AlAs₀.₁₂₅Sb₀.₈₇₅/aluminum antimonide interface, (001) orientation, at the in-plane lattice constant of InP by ML-HSE06 with spin–orbit coupling (remark: this method failed a lab check) => electron barrier from the first layer into the second -0.04 eV
In₀.₆₈₇₅Ga₀.₃₁₂₅As₀.₆₈₇₅P₀.₃₁₂₅/In₀.₂₅Al₀.₇₅As₀.₁₈₇₅Sb₀.₈₁₂₅ interface, (001) orientation, at the in-plane lattice constant of InP by ML-HSE06 with spin–orbit coupling (remark: this method failed a lab check) => electron barrier from the first layer into the second 0.85 eV